Surrogate-model predictions

According to ML-estimated HSE06, Ca replacing Hf adjacent to interstitial Ni in monoclinic HfO2 in P21/c has a binding energy (positive if they attract) (Ca_Hf(0) + Ni_i(+2) → Ca_Hf–Ni_i(+2)) of 1.02 eV.

According to estimated HSE06, Al replacing In adjacent to Sn replacing Ga in Ga1 In1 O4 Zn1 in P2/m (atomically ordered alloy) has a binding energy (positive if they attract) (Fermi level at mid-gap) of 0.05 eV.

According to ML-predicted HSE06, Sn replacing C adjacent to interstitial N in 4H-SiC in P63mc has a binding energy (positive if they attract) (Sn_C(0) + N_i(-1) → Sn_C–N_i(-1)) of 0.06 eV.

According to ML-HSE06, Sc on Be's site next to interstitial C in wurtzite BeO in P63mc has a binding energy (positive if they attract) (Sc_Be(-1) + C_i(-2) → Sc_Be–C_i(-3)) of 1.5 eV.

At the ML-estimated HSE06 level, Bi on a lattice site adjacent to Zn on a lattice site in diamond-cubic Ge shows a binding energy (positive if they attract) (between neutral defects) of 1.55 eV.

According to ML-predicted HSE06, Ga on P's site next to Si on In's site in zinc-blende InP in F-43m has a binding energy (positive if they attract) (Ga_P(0) + Si_In(+1) → Ga_P–Si_In(+1)) of 0.57 eV.

According to ML-predicted HSE06, Li replacing Al adjacent to Y replacing Al in alpha-Al2O3 has a binding energy (positive if they attract) (Li_Al(+1) + Y_Al(0) → Li_Al–Y_Al(+1)) of 0.77 eV.

According to ML-HSE06, C replacing O adjacent to Sc replacing Zn in wurtzite ZnO has a binding energy (positive if they attract) (between neutral defects) of 1.21 eV.

At the ML-HSE06 level, C replacing O adjacent to interstitial Cr in beta-Ga2O3 in C2/m shows a binding energy (positive if they attract) (Fermi level at the conduction band's bottom) of 1.35 eV.

At the estimated HSE06 level, a vacancy of Zr next to interstitial Cr in monoclinic ZrO2 in P21/c shows a binding energy (positive if they attract) (v_Zr(-2) + Cr_i(+2) → v_Zr–Cr_i(0)) of 4.63 eV.

According to estimated HSE06, interstitial Cl adjacent to interstitial H in hafnon (HfSiO4) has a binding energy (positive if they attract) (Cl_i(0) + H_i(+1) → Cl_i–H_i(+1)) of 0.49 eV.

At the ML-predicted HSE06 level, Y on In's site next to interstitial F in bixbyite In2O3 in Ia-3 shows a binding energy (positive if they attract) (Y_In(0) + F_i(0) → Y_In–F_i(0)) of 0.48 eV.

At the ML-HSE06 level, Sb on a lattice site adjacent to Se on a lattice site in diamond cubic Si shows a binding energy (positive if they attract) (between neutral defects) of 0.78 eV.

According to estimated HSE06, C on O's site next to interstitial Cu in rhombohedral LaAlO3 in R-3c has a binding energy (positive if they attract) (C_O(-2) + Cu_i(+1) → C_O–Cu_i(-1)) of 1.49 eV.

At the surrogate HSE06 level, Li replacing Ga adjacent to a Ga interstitial in hexagonal GaN shows a binding energy (positive if they attract) (Fermi level at the valence band's top) of 3.77 eV.

According to estimated HSE06, Al replacing Mo adjacent to P replacing S in 2H-MoS2 in P63/mmc has a binding energy (positive if they attract) (Fermi level at the valence band's top) of 0.5 eV.

At the ML-HSE06 level, Ga on Si's site next to Sc on Si's site in α-quartz SiO2 in P3221 shows a binding energy (positive if they attract) (Ga_Si(-1) + Sc_Si(0) → Ga_Si–Sc_Si(-1)) of 0.66 eV.

At the surrogate HSE06 level, As replacing O adjacent to Si replacing O in romarchite (SnO) shows a binding energy (positive if they attract) (As_O(-1) + Si_O(+4) + 2 h⁺ → As_O–Si_O(+5)) of 2.02 eV.

According to ML-estimated HSE06, C replacing Si adjacent to P replacing N in beta-Si3N4 has a binding energy (positive if they attract) (C_Si(-2) + P_N(-2) → C_Si–P_N(-4)) of 2.23 eV.

According to ML-HSE06, interstitial Be adjacent to an O interstitial in rutile TiO2 in P42/mnm has a binding energy (positive if they attract) (Fermi level at mid-gap) of 0.21 eV.

According to estimated HSE06, C replacing B adjacent to Mn replacing B in zinc-blende BN has a binding energy (positive if they attract) (C_B(-1) + Mn_B(-1) → C_B–Mn_B(-2)) of 0.89 eV.

According to surrogate HSE06, Li replacing Ca adjacent to interstitial Cl in Ca1 F2 in Fm-3m has a binding energy (positive if they attract) (Li_Ca(-1) + Cl_i(+1) → Li_Ca–Cl_i(0)) of 1.36 eV.